Machine-learning estimates for real and hypothetical materials (not calculations).

| formula | symmetry | system | method | remark | result |
|---|---|---|---|---|---|
| monoclinic BaAc2Br8 | C2/m, #12 | - | ML-DFT-r2SCAN | - | hole mass 1.9 m_e |
| Sc(0001)/SnO(001) (litharge structure) interface | - | - | ML-r2SCAN+rVV10 | this method failed a lab check | work of separation 1.3 J/m² |
| monolayer GaSe on IrO2(110) | - | - | ML-r2SCAN+rVV10 | - | unrelaxed work of separation 0.4 J/m² |
| triclinic SrAl3V3Hg2O15 | P-1, #2 | antisite Al on the vanadium sublattice (Al_V) | ML-DD-RSH-CAM | further charges may be stable | transition level above valence band (0/-1) 2.3 eV |
| cubic Cd4Te3Se | P-43m, #215 | Cl at the Te position (Cl_Te), in the growth that favours it most | ML-r2SCAN+rVV10 with HSE06 band edges | further charges may be stable | formation energy with Fermi level in mid gap 0.2 eV |
| ZrRu on InAlAs2(110) | - | - | ML-DFT-r2SCAN | - | interface energy 0.7 J/m² |
| CaZrV2O8 | I-4m2 | Mo on V's site, in the growth that favours it most | ML-r2SCAN with HSE06 band edges | further charges may be stable | formation energy with Fermi level in mid gap -1.0 eV |
| glassy Ga21.1P13.5O65.4 | - | - | ML-r2SCAN with HSE06's shift | a learned potential made the glass; this method failed a lab check | predicted Tauc gap 4.9 eV |
| monoclinic Ga2Os2S7 | P21/c, #14 | - | ML-r2SCAN, without spin-orbit coupling, over all directions | - | mean electron effective mass 1.1 electron masses |
| amorphous Sb19Zn9Ga42Te30 | - | - | ML-DFT-r2SCAN | a learned potential made the glass | static dielectric constant 22 |
| glassy Ge22.3Nb6.1Ti3.9O67.7 | - | - | ML-r2SCAN+rVV10 | a learned potential made the glass | formation energy -2.1 eV/atom |
| Ag2Au7Al3O6 | C2/m | (10-1) surface | ML-DFT-r2SCAN | - | work function 5.3 eV |
| orthorhombic La3Mg2Te3Tl | Amm2, #38 | paired Mg-on-Tl and Tl-on-Mg antisites, charge: 0 | ML-DFT-r2SCAN | - | energy to exchange two nearby atoms 0.7 eV |
| Hf2TiSnO8 | P2 | at 300 K | ML-DFT-r2SCAN | - | isotopically pure lattice thermal conductivity 7 W/(m K) |
| hexagonal LuSc2In3O9 | P63cm, #185 | - | ML-DFT-r2SCAN | - | bulk modulus 172 GPa |
| orthorhombic Ni5CuAl6 | Cmmm, #65 | - | ML-DFT-r2SCAN | - | bulk modulus 171 GPa |
| orthorhombic CsSi27Sb3 | Pmma, #51 | N at the Cs position (N_Cs) | ML-DD-RSH-CAM | further charges may be stable | transition level above valence band (0/-1) 0.5 eV |
| monoclinic Rh3O2F5 | Cc, #9 | - | ML-r2SCAN+U | - | shear modulus 45 GPa |
| monoclinic BaVO2(SbO4) | P21/c, #14 | - | ML-DFT-HSE06 | - | electronic permittivity 3.7 |
| amorphous As35Sb22S43 | - | - | ML-DFT-HSE06 | a learned potential made the glass | predicted gap without tail states 2.0 eV |
| orthorhombic CoCu2Ni3PPd3 | Cmmm, #65 | - | ML-DFT-PBEsol | - | resistivity at 300 K 11 μΩ cm |
| amorphous C47Si40H10O3 at 2.405 g/cm³ | - | - | ML-DFT-r2SCAN | a learned potential made the glass | static dielectric constant 10 |
| Cs2GeBr6 | Fm-3m | - | ML-DFT-r2SCAN | - | electronic permittivity by r2SCAN 3.5 |
| junction between In0.75Al0.25As0.375Sb0.625 and In0.4375Al0.375Ga0.1875Sb grown on In0.25Al0.75Sb(001) | - | - | ML-HSE06 with spin–orbit coupling | this method failed a lab check | electron barrier from the first layer into the second 0.5 eV |